interface between a-Hf0.8Sr0.2O1.1N0.47 and 4H-SiC; ML-r2SCAN with hybrid band edges (remark: a learned potential made the glass; this method failed a lab check); conduction-edge offset (Hf0.8Sr0.2O1.1N0.47 relative to 4H-SiC) 0.27 eV
Zn2Si2SbP3 [C2]; ML-r2SCAN+rVV10; κL (avg., isotopically pure, 300 K, r2SCAN-BTE) 20.6 W m-1 K-1
glassy Zr0.51Al0.36Cu0.13; ML-DFT (r2SCAN) (remark: a learned potential made the glass; the modulus is about 15% above a fully relaxed glass's); E-modulus 101 GPa
Sn0.77Zn0.15Ge0.08O1.85 glass; ML-r2SCAN+rVV10 (remark: a learned potential made the glass); E-modulus 120 GPa
SrCa2AuN [P4/mmm]; ML-r2SCAN+rVV10; predicted E_gap 0.00 eV
Cu3Ag3Sn [R3m], (0001) surface; an ML model of the study of adsorption in HSE06+D4 (starting from r2SCAN+rVV10's structures); H adsorption energy (HSE06+D4) 0.00 eV
Tl2AgIn3Te6 [C2/c, No. 15], temperature: 300; ML-DFT (r2SCAN); κL (avg., isotopically pure, 300 K, r2SCAN-BTE) 0.284 W m-1 K-1
R-3m PtCoO2(01-12) on P63/mmc BaAgP(10-12), fit 3; ML-r2SCAN+rVV10 with HSE06 band edges (remark: this method failed a lab check); Schottky barrier Φn 0.65 eV
Ac(P2S6)2 [I4_1/a, No. 88]; ML-DFT (r2SCAN); bulk modulus B0 15.2 GPa
amorphous Zn91Nb5Co4 oxide; ML-DFT (r2SCAN) (remark: a learned potential made the glass); static relative permittivity εr 13.6
In0.4375Ga0.5625As0.625P0.375–ZnS0.375Se0.3125Te0.3125 heterointerface grown on InP(001); ML-HSE06 + SOC (remark: this method failed a lab check); valence band offset ΔEv (positive if lower in ZnS0.375Se0.3125Te0.3125) 0.34 eV
Cd0.25Zn0.75O–Al0.6875Ga0.3125N heterointerface grown on ZnO(0001); ML-HSE06 + SOC (remark: this method failed a lab check); conduction band offset ΔEc (positive if lower in Cd0.25Zn0.75O) 1.64 eV
K2AgLuF6 [P2_1/c, No. 14]; ML-hybrid DFT (HSE06); static dielectric constant ε0 8.4
Fm-3m Au(110) on R3c BiYO3(11-20); ML-r2SCAN+rVV10 with HSE06 band edges (remark: this method failed a lab check); Schottky barrier Φn 2.00 eV
Ge2In(11-20) surface [P6_3/mmc, No. 194]; ML-DFT (r2SCAN); vacuum work function 4.33 eV
amorphous Se33Sb18As10Te39; ML-r2SCAN+rVV10 (remark: a learned potential made the glass); E_form -0.01 eV/atom